Rough figures, taken from calculations and perturbed at random.

If you need the migration barrier (along [0 0 1]) for vacancy-mediated silicon diffusion on the germanium sublattice in rutile GeO₂ (net charge -4), approximate HSE gives about 2.2 eV.
When interstitial sulfur diffusion in α-quartz SiO₂ (doubly negative) is treated with approximate r²SCAN, the migration barrier (along [0 0 1]) is 0.22 eV.
Approximate HSE puts the migration barrier (along [0 1 0]) for interstitial titanium diffusion in orthorhombic YF₃ (net charge +4) at about 0.93 eV.
Entry for Ar migration by the interstitial mechanism in GeO2 (P3121, α-quartz, charge 0): approximate r²SCAN migration barrier (along [0 0 1]) = 0.45 eV.
The approximate HSE value of the migration barrier (in all three dimensions) for interstitial chlorine diffusion in diamond-cubic Si (singly positive) (remark: The program warned of excitonic_instability at the lowest form or on the highest hop, so an electronic state may not be the lowest; At the highest saddle the closed shell isn't the lowest electronic state) is about 2.46 eV.
For interstitial lithium diffusion in rutile SnO₂ (singly positive), the migration barrier (along [0 0 1]) expected from approximate HSE is 0.60 eV.
The approximate HSE number for the migration barrier (within the (1 0 0) plane) of vacancy-mediated fluorine diffusion on the oxygen sublattice in monoclinic ZrO₂ (singly positive) is 2.61 eV.
The migration barrier (in all three dimensions) obtained with approximate HSE for interstitial calcium diffusion in zinc-blende BN (doubly positive) (remark: In r2SCAN a form with the displaced host atom further from the guest, or the host further rearranged, lies up to 0.3 eV below the lowest compact form) is about 2.72 eV.
For a system consisting of interstitial germanium diffusion in garnet Al₅Y₃O₁₂ (net charge +4) (remark: r2SCAN's barrier changed by -0.59 eV from the smaller supercell to the larger, so it may not be converged in the cell's size; In r2SCAN a form with the displaced host atom further from the guest, or the host further rearranged, lies up to 0.6 eV below the lowest compact form), the approximate r²SCAN migration barrier (in all three dimensions) is 0.81 eV.
Estimated migration barrier (in all three dimensions) for interstitial argon diffusion in zinc-blende BAs (net charge 0) (approximate r²SCAN): about 1.29 eV.
If you need the migration barrier (along [0 1 0]) for interstitial magnesium diffusion in orthorhombic YF₃ (doubly positive), approximate HSE gives about 1.51 eV.
Result for Sc migration by the vacancy mechanism in AlAs (F-43m, zinc-blende, on Al's site, paired with a vacancy of Al, charge -3), approximate HSE level, migration barrier (in all three dimensions): 1.75 eV.
The approximate HSE value of the migration barrier (within the (0 0 1) plane) for interstitial germanium diffusion in bulk 2H-WS₂ (doubly positive) (remark: r2SCAN's barrier changed by -0.18 eV from the smaller supercell to the larger, so it may not be converged in the cell's size) is 1.13 eV.
The migration barrier (along [0 0 1]) obtained with approximate r²SCAN for interstitial zinc diffusion in α-quartz SiO₂ (doubly positive) is 0.64 eV.
The migration barrier (in all three dimensions) obtained with approximate HSE for vacancy-mediated beryllium diffusion on the boron sublattice in zinc-blende BAs (net charge -4) (remark: The guest and the vacancy have formal charges of one sign, so they may repel, and be kept together only by the definition; In r2SCAN a form with the empty site further from the guest, or the host further rearranged, lies up to 0.3 eV below the lowest compact form; The r2SCAN search in 216 sites also met a path whose top is at only about 3.1 eV) is 3.51 eV.
In the case of vacancy-mediated molybdenum diffusion on the cobalt sublattice in hcp Co, the migration barrier (in all three dimensions) from approximate r²SCAN is about 1.0 eV.
For interstitial boron diffusion in polar orthorhombic HfO₂ (triply positive), the approximate HSE migration barrier (along [0 0 1]) is about 1.1 eV.
Method: approximate HSE; property: migration barrier (in all three dimensions); structure: Mo migration by the interstitial mechanism in CdTe (F-43m, zinc-blende, charge +1, unpaired electrons: 5); value: about 0.04 eV.
